ML-r2SCAN with HSE06's shift predicts that As$_{8}$Sb$_{6}$Te$_{86}$ glass (at.%) (remark: a learned potential made the glass; this method failed a lab check) has an estimated optical gap E$_{opt}$ from Tauc extrapolation of 0.50 eV.